{"formula": "ordered Ge₀.₂₅Sn₀.₇₅Te", "sg": "Cmmm", "case": "(Ge_Sn + Sn_Ge) defect complex, charge: 0", "xc": "ML-r²SCAN+rVV10", "formation energy of a close antisite pair [eV]": 0.00}
{"formula": "Gd₃OAsSe₂", "sg": "C2/m", "case": "(As_O + O_As) defect complex, charge: 0", "xc": "ML-r²SCAN", "formation energy of a close antisite pair [eV]": 3.48}
{"formula": "Ba₂ScNbS₆", "sg": "R3̄m", "case": "(Sc_Nb + Nb_Sc) defect complex, charge: 0", "xc": "ML-r²SCAN", "formation energy of a close antisite pair [eV]": 0.19}
{"formula": "ordered SiSe₁.₅S₀.₅", "sg": "Cm", "case": "(Se_Si + Si_Se) defect complex, charge: 0", "xc": "ML-r²SCAN+rVV10", "formation energy of a close antisite pair [eV]": 4.41}